Learned estimates of DFT results for real and hypothetical materials (not simulated directly)

With ML-DFT (r2SCAN), we obtain for a dilute Au solute in Ir in Im-3m a heat of solution from its element of 1.5 eV.